ML estimates for materials that may not exist (not calculations)

## Ti4Ga2Fe3Pd in Immm
ML-r²SCAN results
states at the Fermi level: 0.590 per eV per atom

## monoclinic Zr5O8 (zirconium oxide) in No. 12
ML-r²SCAN+rVV10 results
rms Fermi velocity: 3.59 ×10⁵ m/s

## orthorhombic Mn2CdTe4Ir2O12 in No. 41, T/K = 300
ML-r²SCAN results
frequency below which heat is carried (50%): 37.5 cm-1

## P212121 BaSiO3(001) on Pm-3m TlCl(110), fit 2
ML-r²SCAN+rVV10 results
shortest distance across: 2.54 Å